Rough figures, taken from calculations and perturbed at random

approximate HSE06 predicts that a pair made of a S atom occupying an O lattice site and an O-site vacancy in monoclinic hafnium dioxide (remark: a level of S_O–v_O may be missing) has a binding energy (positive if they attract) (S_O(+2) + v_O(+2) → S_O–v_O(+4)) of 0.13 eV.